Values estimated by a neural network for real and hypothetical materials.

Q: What does ML-r2SCAN give for ZnCo₃HgTe₂Se₄ (P1̄)?
A: The rigidity modulus is 19.7 GPa.

Task: estimate the ML-r2SCAN result for Pd with K in solid solution (700 K).
Answer: Gibbs energy of GB segregation -0.94 eV

Q: What does ML-r2SCAN give for the InAlAs₂ (001)–lanthanum dicarbide interface?
A: The interfacial energy per unit area (γ_int) is -0.43 J m⁻².

Q: What does ML-r2SCAN give for amorphous Co₈₆La₁₄ (remark: a learned potential made the glass; the modulus is about 15% above a fully relaxed glass's)?
A: The Young's modulus is 95 GPa.

Task: estimate the ML-r²SCAN+rVV10 with HSE06 band edges result for the cubic zirconium dodecaboride (110)/monoclinic zirconium trisulfide (001) interface (remark: this method failed a lab check).
Answer: Schottky barrier Φn 0.21 eV

Q: What does ML-r²SCAN+rVV10 give for the (001) surface of CsGaTeSe (C2/c) (from the bulk band edges)?
A: The ionization potential is 4.69 eV.

Q: What does ML-r2SCAN give for Zr5As3P2 (P3)?
A: The bulk resistivity at room temperature is 51 μΩ-cm.

Task: estimate the ML-r²SCAN with HSE06's shift result for amorphous Al₂O₃-TiO₂-HfO₂-ZrO₂ (27.6 mol% TiO₂, 26.3 mol% HfO₂ and 14.5 mol% ZrO₂, balance Al₂O₃) (remark: a learned potential made the glass; this method failed a lab check).
Answer: predicted Tauc band gap 4.38 eV

Q: What does ML-r2SCAN give for a (111̄)-oriented surface of Ni₂AuAl₈ (C2/m)?
A: The specific surface energy is 1.31 J m⁻².

Task: estimate the ML-r²SCAN+rVV10 result for Rb₃LaY₂S₆ (C2/m).
Answer: formation energy -2.19 eV per atom

Q: What does ML-r²SCAN+rVV10 give for CFeMnSe₃ (P2₁/m)?
A: The B0 is 28.5 GPa.

Q: What does ML-r2SCAN give for MgSc₂S₄ (P2/m)?
A: The directionally averaged lattice thermal conductivity κl at 300 K for a monoisotopic composition (Peierls–Boltzmann equation, r2SCAN) is 5.8 W m-1 K-1.

Q: What does ML-r2SCAN give for RbNdSe2 (P63mc)?
A: The ε_elec from r2SCAN is 5.04.

Q: What does ML-r²SCAN+rVV10 give for CaY₂HfSe₆ (C2/m)?
A: The directionally averaged lattice thermal conductivity κl at 300 K for a monoisotopic composition (Peierls–Boltzmann equation, r2SCAN) is 3.4 W m-1 K-1.

Task: estimate the ML-r²SCAN+rVV10 result for amorphous Al₀.₅₄Si₀.₄₆O₀.₈₃N₀.₆ (remark: a learned potential made the glass).
Answer: gravimetric density 2.96 g/cm³

Task: estimate the ML-r²SCAN+rVV10 with HSE06 band edges result for R-3m Bi2Te2S(0001) on F-43m GaAs(110).
Answer: valence band lineup (film measured from the substrate) -0.37 eV

Task: estimate the ML-r²SCAN+rVV10 with HSE06 band edges result for cubic silicon (100) on top of cubic yttrium oxide (110).
Answer: valence band lineup (film measured from the substrate) 3.64 eV

Q: What does ML-r2SCAN give for Ta₂NbIr (Fm3̄m)?
A: The B0 is 252 GPa.

Q: What does ML-r2SCAN give for RaSrY₄O₈ (C2/c)?
A: The εs is 18.0.

Task: estimate the ML model of the study of a defect (r²SCAN+rVV10, against HSE06's band edges) result for a hydrogen interstitial (Hᵢ) in BaAg₂SiSe₄ (P3₁21) (remark: further charges may be stable).
Answer: energy of formation of the defect with the Fermi energy at the gap centre, in the growth limit that favours it 1.47 eV

Q: What does ML-r²SCAN+rVV10 with HSE06 band edges give for monoclinic yttrium orthosilicate (111̄) on top of tetragonal CZTS (100)?
A: The valence band lineup (film measured from the substrate) is -2.45 eV.

Q: What does ML-r2SCAN give for K₂US₄ (I4/mmm)?
A: The rigidity modulus is 14.4 GPa.

Q: What does ML-r2SCAN give for the (001) surface of Y2Zr3Ga4 (P21/c)?
A: The specific surface energy is 1.61 J m⁻².

Task: estimate the ML-r²SCAN+rVV10 result for amorphous S₅₄Ge₂₅Sb₁₅Te₆ (remark: a learned potential made the glass).
Answer: gravimetric density 3.66 g/cm³